ML estimates for possibly hypothetical materials

ML-r²SCAN gives Sr2CaPt3As4 (P-4m2) an interband contribution to ε_2 at 5 eV of 7.07.